{"compound": "SrSe2Br10", "space_group": "C2/c", "system": "interstitial Br", "method": "ML-HSE06 hybrid DFT", "remark": "further charges may be stable", "transition level above valence band (+1/0) [eV]": 1.44}
{"compound": "Li4Ta3NbO12", "space_group": "R3", "system": "H at an interstitial site", "method": "ML-HSE06 hybrid DFT", "remark": "further charges may be stable", "transition level above valence band (+1/0) [eV]": 4.38}
{"compound": "Cd2SnGeP4", "space_group": "I-4", "system": "Hf on the Sn site", "method": "ML-HSE06 hybrid DFT", "remark": "further charges may be stable", "transition level above valence band (+1/0) [eV]": 0.01}
{"compound": "RuPSe", "space_group": "P21/c", "system": "F on the Se site", "method": "ML-r2SCAN with HSE06 band edges", "remark": "further charges may be stable", "transition level above valence band (+1/0) [eV]": 0.26}
{"compound": "GeS2", "space_group": "Fdd2", "system": "Cr on Ge's site", "method": "ML-r2SCAN+rVV10 with HSE06 band edges", "remark": "further charges may be stable", "transition level above valence band (+1/0) [eV]": 0.62}
{"compound": "ordered W0.5Mo0.5S2", "space_group": "P-3m1", "system": "Fe on the Mo site", "method": "ML-r2SCAN+rVV10 with HSE06 band edges", "remark": "further charges may be stable", "transition level above valence band (+1/0) [eV]": 0.21}
{"compound": "Be15RuO16", "space_group": "Cm", "system": "O-on-Ru antisite", "method": "ML-r2SCAN with HSE06 band edges", "remark": "further charges may be stable", "transition level above valence band (+1/0) [eV]": 0.82}
{"compound": "ThZr2F12", "space_group": "C2/m", "system": "S on F's site", "method": "ML-r2SCAN with HSE06 band edges", "remark": "further charges may be stable", "transition level above valence band (+1/0) [eV]": 4.00}
{"compound": "Rb2Pd3Se4", "space_group": "Fddd", "system": "Br on the Se site", "method": "ML-r2SCAN+rVV10 with HSE06 band edges", "remark": "further charges may be stable", "transition level above valence band (+1/0) [eV]": 0.99}
{"compound": "Sr6BaHf(BO3)6", "space_group": "R-3", "system": "Ho on the Ba site", "method": "ML-r2SCAN with HSE06 band edges", "remark": "further charges may be stable; 4f levels left out", "transition level above valence band (+1/0) [eV]": 5.23}
{"compound": "Fe2AlIrO6", "space_group": "Pnnm", "system": "N on O's site", "method": "ML-r2SCAN with HSE06 band edges", "remark": "further charges may be stable", "transition level above valence band (+1/0) [eV]": 0.26}
{"compound": "double perovskite Ca2ScSbO6", "system": "S on the Sb site", "method": "ML-r2SCAN with HSE06 band edges", "remark": "further charges may be stable", "transition level above valence band (+1/0) [eV]": 3.42}
{"compound": "Li2Pt(IO3)6", "space_group": "P3", "system": "Zn on the Li site", "method": "ML-r2SCAN with HSE06 band edges", "remark": "further charges may be stable", "transition level above valence band (+1/0) [eV]": 2.33}
{"compound": "AgInS2", "space_group": "I-42d", "system": "In vacancy", "method": "ML-HSE06 hybrid DFT", "remark": "further charges may be stable", "transition level above valence band (+1/0) [eV]": 0.49}
{"compound": "Rb2BiSbO4", "space_group": "C2", "system": "Sb vacancy", "method": "ML-DD-RSH-CAM", "remark": "further charges may be stable", "transition level above valence band (+1/0) [eV]": 1.73}
{"compound": "RbZrF5", "space_group": "Cmce", "system": "vanadium on the Zr site", "method": "ML-DD-RSH-CAM", "remark": "further charges may be stable", "transition level above valence band (+1/0) [eV]": 3.94}